Surrogate-model predictions

Compound & Functional & Remark & Result \\
\hline
Fm-3m Cs2TeBr6(111) on Fm-3m K2PdCl6(111) & ML-predicted r2SCAN+rVV10 & - & ideal work of separation (W_sep) 0.2 J m⁻² \\
Hf(0001) on zircon-structured HfSiO₄(100) & ML-predicted r2SCAN+rVV10 & this method failed a lab check: a work of adhesion's change between two substrates & separation work 1.7 J m⁻² \\
Ca(111) on B-ended TiB2(0001) (aluminium diboride structure) & ML-predicted r2SCAN+rVV10 & this method has passed no lab check, and failed one on pairs that react & separation work 3.7 J m⁻² \\
I4/mmm SrGa4(101) on P6/mmm NbAu2(10-10) & ML-predicted r2SCAN+rVV10 & - & ideal work of separation (W_sep) 3.1 J m⁻² \\